formula	symmetry	theory	result
Bi6NbO27Sn6Sr2Y	R3c, #161	ML-r2SCAN shifted to the HSE06 gap	νd 24.0
orthorhombic Pd3Te2(010)/cubic SnTe(100), lattice match 3	-	ML-r2SCAN+rVV10	potential step due to the interface dipole 0.38 eV